According to ML-r2SCAN+rVV10 with HSE06 band edges, the hexagonal MnAs(10-10)/tetragonal Pr2O2Te(103) contact (remark: this method failed a lab check; 4f levels left out) has a ΦBn of 1.49 eV. According to ML-r2SCAN+rVV10 with HSE06 band edges, the bcc V(100)/rhombohedral MoS2(0001) contact (remark: this method failed a lab check) has a ΦBn of 0.73 eV. According to ML-r2SCAN+rVV10 with HSE06 band edges, Fm-3m Pb(100) on Fm-3m CaF2(110) (remark: this method failed a lab check) has a ΦBn of 3.80 eV. At the ML-r2SCAN+rVV10 with HSE06 band edges level, Fd-3m LaPt2(110) on R-3c Al2O3(0001) (remark: this method failed a lab check) shows a ΦBn of 3.72 eV.